Estimated by a model fitted to DFT

Vacancy-mediated Na diffusion on the C sublattice in CSi (P6₃mc) (4H, singly positive) was studied in estimated HSE06, where its migration barrier equals 4.94 eV.